compound, symmetry, functional, maximum plasma frequency [eV]
BaLaIn2Sn2, P-3m1, ML-DFT (r2SCAN), 3.3
CoHoSn, #62, ML-DFT (r2SCAN), 1.7
HfFe5Co2Sn, R-3m, ML-DFT (r2SCAN), 3.5
LaMgP, #187, ML-DFT (r2SCAN), 1.5
As4InSc6Se7Y6, #12, ML-DFT (r2SCAN), 3.3
P5SiTi4, #123, ML-DFT (r2SCAN), 5.0
Ni2ScSi2, #121, ML-DFT (r2SCAN), 5.5
CaNiIn4, Pmma, ML-DFT (r2SCAN), 4.2
IrSe2Ta6Te5, #12, ML-DFT (r2SCAN), 2.6
Cr3Ga3Ir2Pt, #189, ML-DFT (r2SCAN), 3.0
Ca2In6Pt, #164, ML-DFT (r2SCAN), 5.1
CaMn8Si2Sn6Y3, #166, ML-DFT (r2SCAN), 2.1
CrCu6Ni9W2, #55, ML-DFT (r2SCAN), 3.0
Cu2Pd5SbSc2, #127, ML-DFT (r2SCAN), 4.3
TiCr6Ge6, Amm2, ML-DFT (r2SCAN), 2.0
Al2Co2Y3, #12, ML-DFT (r2SCAN), 2.8
PtSnSr2, #11, ML-DFT (r2SCAN), 2.5
Nd4Te3Tl, #139, ML-r2SCAN+rVV10, 3.4
AlAs4Co4La10NiRh2, #8, ML-DFT (r2SCAN), 1.8
Cd24O32VZn7, #8, ML-r2SCAN+U, 0.8
Au8InMg2, #71, ML-DFT (r2SCAN), 6.7
AsInPd6Y2, #166, ML-DFT (r2SCAN), 2.9
Ni4P2Yb, #136, ML-r2SCAN+rVV10, 3.3
Au6Ge2Th, #123, ML-DFT (r2SCAN), 5.0
Ba4GePd3, #25, ML-DFT (r2SCAN), 2.8
AgMg8Pt3, #55, ML-DFT (r2SCAN), 5.9
Nd2V8Si3Rh2C, Immm, ML-DFT (r2SCAN), 2.5
NbTiSi3, P63/mmc, ML-DFT (r2SCAN), 3.8
Ga2Ge2Nb5Pt2Ta5, #140, ML-DFT (r2SCAN), 2.8
Zr5Co, Cm, ML-DFT (r2SCAN), 2.8
Fe2Ge2Pa, #139, ML-DFT (r2SCAN), 3.3
Al8Ca3PtSc4Si2, #7, ML-DFT (r2SCAN), 2.9